Within ML-RPBE, a (131)-oriented surface of Mo2CuP in Cmcm, #63 is found to have a RPBE adsorption energy of O of -0.96 eV. Within ML-r2SCAN meta-GGA, a (001)-oriented surface of Ba2SrIr in Immm, #71 is found to have a r²SCAN ΔE_ads(S) of -2.87 eV. Within an ML model of the study of adsorption in HSE06+D4 (starting from r²SCAN's structures), a (010)-oriented surface of Dy3Sb6Pd18Se5 in Cm, #8 is found to have an adsorption energy of hydrogen from HSE06 with the D4 dispersion correction of -0.61 eV. Within ML-r2SCAN meta-GGA, a (111)-oriented surface of P3Cr3N in Fd-3m, #227 is found to have a r²SCAN ΔE_ads(H) of -0.65 eV. A (130)-oriented surface of Ta8InC4 in C2/m, #12 was studied in ML-RPBE, where its RPBE adsorption energy of O equals -2.42 eV. A (110)-oriented surface of Ta3Cu in Pm-3m, #221 was studied in ML-RPBE, where its RPBE adsorption energy of H equals -0.82 eV. Within ML-r2SCAN meta-GGA, the (101) surface of La4ZrN5 in Immm is found to have a r²SCAN ΔE_ads(F) of -3.02 eV. A (100)-oriented surface of ZnHfO3 in P21/m, #11 was studied in an ML model of the study of adsorption in HSE06+D4 (starting from r²SCAN's structures), where its adsorption energy E_ads of NH3 calculated using HSE06 with the D4 dispersion correction equals -0.90 eV. Within ML-RPBE, a (110)-oriented surface of ZrFe4Al2 in P42/mnm, #136 is found to have a RPBE adsorption energy of H of -0.64 eV. Within an ML model of the study of adsorption in HSE06+D4 (starting from r²SCAN+rVV10's structures), a (0001)-oriented surface of HgBi2Te4 in R-3m, #166 is found to have an adsorption energy of oxygen from HSE06 with the D4 dispersion correction of 2.29 eV. Within ML-RPBE, a (061)-oriented surface of Mg4Ga2Cu4Pt5Rh5 in Cmmm, #65 is found to have a RPBE adsorption energy of H of -0.58 eV. Within ML-r2SCAN meta-GGA, a (101)-oriented surface of LaScRh2Ga2 in C2, #5 is found to have a r2SCAN Ead(CO) of -2.14 eV. A (001)-oriented surface of MnTc2Ge3 in Cmmm, #65 was studied in ML-r2SCAN meta-GGA, where its r²SCAN ΔE_ads(Cl) equals -1.49 eV. Within an ML model of the study of adsorption in HSE06+D4 (starting from r²SCAN's structures), a (12-2)-oriented surface of MoMnB3 in P2/m, #10 is found to have an adsorption energy of hydrogen from HSE06 with the D4 dispersion correction of -0.63 eV. A (101)-oriented surface of AgMgPO4 in Pnma, #62 was studied in ML-r2SCAN meta-GGA, where its r2SCAN Ead(CO) equals -0.77 eV. A (110)-oriented surface of Rh3Sr2S2 in I4/m, #87 was studied in an ML model of the study of adsorption in HSE06 (starting from r²SCAN's structures), where its OH adsorption energy (HSE06) equals -0.91 eV.